Learned estimates of DFT results for known or invented materials.

[ML-r²SCAN with HSE06 band edges] Mg4Sb2O9 (space group P-3c1), Sb on Mg's site (remark: further charges may be stable): (-/0) charge transition level above the VBM = 4.39 eV
[ML-HSE06 hybrid DFT] SrVO2(SeO3)F (space group Pbca), Cl-on-O substitution (Cl_O) (remark: further charges may be stable): (-/0) charge transition level above the VBM = 3.62 eV
[ML-r²SCAN with HSE06 band edges] Cs2TiS3 (space group Cmcm), Cs vacancy defect (Vac_Cs) (remark: further charges may be stable): (-/0) charge transition level above the VBM = 0.46 eV
[ML-DD-RSH-CAM] AgCd2InS4 (space group I-42m), N-on-S substitution (N_S) (remark: further charges may be stable): (-/0) charge transition level above the VBM = 1.12 eV
[ML-HSE06 hybrid DFT] KAlAs2S5 (space group P1), N on S's site (remark: further charges may be stable): (-/0) charge transition level above the VBM = 0.77 eV
[ML-r²SCAN+rVV10 with HSE06 band edges] BaGaAlTe4 (space group P4/nbm), K-on-Ba substitution (K_Ba) (remark: further charges may be stable): (-/0) charge transition level above the VBM = 0.08 eV
[ML-HSE06 hybrid DFT] NaLiBe2As2 (space group P4/nmm), Li vacancy defect (Vac_Li) (remark: further charges may be stable): (-/0) charge transition level above the VBM = 0.00 eV
[ML-HSE06 hybrid DFT] CdBe2Se3 (space group Cc), Cd antisite on the Se site (Cd_Se) (remark: further charges may be stable): (-/0) charge transition level above the VBM = 2.70 eV
[ML-r²SCAN with HSE06 band edges] In4B6O15 (space group R3), B self-interstitial (B_i) (remark: further charges may be stable): (-/0) charge transition level above the VBM = 4.24 eV
[ML-HSE06 hybrid DFT] bytízite (Cu3SbSe3), N-on-Se substitution (N_Se) (remark: further charges may be stable): (-/0) charge transition level above the VBM = 0.00 eV
[ML-r²SCAN with HSE06 band edges] Dy2O3 (dysprosia) (space group Ia-3), N-on-O substitution (N_O) (remark: further charges may be stable; 4f levels left out): (-/0) charge transition level above the VBM = 2.37 eV
[ML-r²SCAN with HSE06 band edges] Ba2VN3 (space group Cmce), Ge-on-N substitution (Ge_N) (remark: further charges may be stable): (-/0) charge transition level above the VBM = 1.47 eV
[ML-HSE06 hybrid DFT] HfW2O8 (space group P213), interstitial H (remark: further charges may be stable): (-/0) charge transition level above the VBM = 4.66 eV
[ML-r²SCAN with HSE06 band edges] AlBS3 (space group Cmc21), Al vacancy defect (Vac_Al) (remark: further charges may be stable): (-/0) charge transition level above the VBM = 0.90 eV
[ML-r²SCAN with HSE06 band edges] Sm2SiO5 (space group Cmc21), vanadium-on-Si substitution (remark: further charges may be stable; 4f levels left out): (-/0) charge transition level above the VBM = 4.28 eV
[ML-HSE06 hybrid DFT] BaS3 (space group P-421m), N on S's site (remark: further charges may be stable): (-/0) charge transition level above the VBM = 1.73 eV
[ML-r²SCAN with HSE06 band edges] BaTiF6 (barium hexafluorotitanate) (space group R-3m), Ta-on-Ti substitution (Ta_Ti) (remark: further charges may be stable): (-/0) charge transition level above the VBM = 6.63 eV
[ML-HSE06 hybrid DFT] AlN (space group Fm-3m), Li on Al's site (remark: further charges may be stable): (-/0) charge transition level above the VBM = 0.23 eV
[ML-r²SCAN with HSE06 band edges] CaGa2Si2O8 (space group C2/c), Mg-on-Ga substitution (Mg_Ga) (remark: further charges may be stable): (-/0) charge transition level above the VBM = 2.04 eV
[ML-HSE06 hybrid DFT] Ca2Al2Hf2O9 (space group Pbcn), Mn-on-Ca substitution (Mn_Ca) (remark: further charges may be stable): (-/0) charge transition level above the VBM = 5.48 eV
[ML-r²SCAN with HSE06 band edges] Al2TeO6 (space group Pbcn), N-on-O substitution (N_O) (remark: further charges may be stable): (-/0) charge transition level above the VBM = 2.89 eV
[ML-r²SCAN with HSE06 band edges] KZn(CO3)F (space group P-6c2), O antisite on the F site (O_F) (remark: further charges may be stable): (-/0) charge transition level above the VBM = 2.85 eV
[ML-r²SCAN+rVV10 with HSE06 band edges] Ge4Se9 (space group Pca21), N on Se's site (remark: further charges may be stable): (-/0) charge transition level above the VBM = 1.03 eV
[ML-HSE06 hybrid DFT] Cu2MoO4 (space group Fddd), Al-on-Mo substitution (Al_Mo) (remark: further charges may be stable): (-/0) charge transition level above the VBM = 0.67 eV
[ML-HSE06 hybrid DFT] NaFe4N4 (space group P1), Au-on-Na substitution (Au_Na) (remark: further charges may be stable): (-/0) charge transition level above the VBM = 1.02 eV
[ML-HSE06 hybrid DFT] Sr3Al2P4 (space group C2/c), O-on-P substitution (O_P) (remark: further charges may be stable): (-/0) charge transition level above the VBM = 1.87 eV
[ML-DD-RSH-CAM] LiMgN (lithium magnesium nitride) (space group P21/c), Co-on-Li substitution (Co_Li) (remark: further charges may be stable): (-/0) charge transition level above the VBM = 4.31 eV
[ML-r²SCAN with HSE06 band edges] Si3As4 (space group P31c), Si vacancy (remark: further charges may be stable): (-/0) charge transition level above the VBM = 0.54 eV
[ML-r²SCAN+rVV10 with HSE06 band edges] K3BSb2 (space group C2/c), K vacancy defect (Vac_K) (remark: further charges may be stable): (-/0) charge transition level above the VBM = 0.30 eV
[ML-r²SCAN+rVV10 with HSE06 band edges] Cd3Se2S (space group Cc), Pt on Cd's site (remark: further charges may be stable): (-/0) charge transition level above the VBM = 1.41 eV
[ML-HSE06 hybrid DFT] KFe(CO)3(CN)3 (space group R-3), O vacancy defect (Vac_O) (remark: further charges may be stable): (-/0) charge transition level above the VBM = 4.12 eV
[ML-r²SCAN with HSE06 band edges] BaCa2TlO4F (space group I4/mcm), Tl vacancy defect (Vac_Tl) (remark: further charges may be stable): (-/0) charge transition level above the VBM = 1.36 eV